Surrogate-model predictions

Calculations on a complex of an interstitial N atom and B on the Si sublattice at nearest-neighbour separation in 3C-SiC with ML-estimated HSE06 yield an energy released by the reaction B_Si(-1) + N_i(+1) → B_Si–N_i(0) of 2.3 eV.